Task: estimate the ML-DFT (r2SCAN) result for CrPdRh₂ (No. 139).
Answer: volume-specific absorption cross-section σ_abs/V of a small sphere in H₂O (400–700 nm) 10 μm²/μm³

Q: What does ML-DFT (r2SCAN) give for BaIrPdGe₂ (No. 119)?
A: The volume-specific absorption cross-section σ_abs/V of a small sphere in H₂O (400–700 nm) is 22 μm²/μm³.

Q: What does ML-r2SCAN+rVV10 give for AgIn₄AuS₈ (No. 160)?
A: The volume-specific absorption cross-section σ_abs/V of a small sphere in H₂O (400–700 nm) is 5.0 μm²/μm³.

Task: estimate the ML-DFT (r2SCAN) result for ScPdBi (No. 26).
Answer: volume-specific absorption cross-section σ_abs/V of a small sphere in H₂O (400–700 nm) 11 μm²/μm³

Q: What does ML-DFT (r2SCAN) give for MgNbGe (P4/nmm)?
A: The volume-specific absorption cross-section σ_abs/V of a small sphere in H₂O (400–700 nm) is 10 μm²/μm³.

Q: What does ML-DFT (r2SCAN) give for PrGeSn (No. 74)?
A: The volume-specific absorption cross-section σ_abs/V of a small sphere in H₂O (400–700 nm) is 15 μm²/μm³.

Task: estimate the ML-DFT (r2SCAN) result for Cr₂GeS₄ (No. 227).
Answer: volume-specific absorption cross-section σ_abs/V of a small sphere in H₂O (400–700 nm) 10 μm²/μm³

Q: What does ML-DFT (r2SCAN) give for In₁₂Ir₂Pd₃Pt₆ (No. 65)?
A: The volume-specific absorption cross-section σ_abs/V of a small sphere in H₂O (400–700 nm) is 21 μm²/μm³.

Q: What does ML-DFT (r2SCAN) give for Sc₇Si₃Sn₃Pt₂Se₁₁ (No. 139)?
A: The volume-specific absorption cross-section σ_abs/V of a small sphere in H₂O (400–700 nm) is 13 μm²/μm³.

Q: What does ML-r2SCAN+rVV10 give for Sc₆Mn₂In₃Te (No. 12)?
A: The volume-specific absorption cross-section σ_abs/V of a small sphere in H₂O (400–700 nm) is 18 μm²/μm³.

Task: estimate the ML-DFT (r2SCAN) result for VRu7Rh4 (Fd-3m).
Answer: volume-specific absorption cross-section σ_abs/V of a small sphere in H₂O (400–700 nm) 5.8 μm²/μm³

Q: What does ML-DFT (r2SCAN) give for CuGa2S4 (Imm2)?
A: The volume-specific absorption cross-section σ_abs/V of a small sphere in H₂O (400–700 nm) is 3.0 μm²/μm³.

Q: What does ML-DFT (r2SCAN) give for Ba₂Ag₃SbGa₄ (No. 115)?
A: The volume-specific absorption cross-section σ_abs/V of a small sphere in H₂O (400–700 nm) is 20 μm²/μm³.

Q: What does ML-DFT (r2SCAN) give for La₂ZrPd₃Ge₄ (No. 115)?
A: The volume-specific absorption cross-section σ_abs/V of a small sphere in H₂O (400–700 nm) is 17 μm²/μm³.

Q: What does ML-DFT (r2SCAN) give for Ga₅ZnMg (No. 123)?
A: The volume-specific absorption cross-section σ_abs/V of a small sphere in H₂O (400–700 nm) is 4.8 μm²/μm³.

Q: What does ML-DFT (r2SCAN) give for Pd₄GeTl (No. 12)?
A: The volume-specific absorption cross-section σ_abs/V of a small sphere in H₂O (400–700 nm) is 21 μm²/μm³.